Estimated by a model fitted to DFT

At the surrogate r2SCAN level, Nb migration by the vacancy mechanism in SiC in F-43m (3C, on C's site, paired with a vacancy of C, charge +1) shows a migration barrier of 6 eV.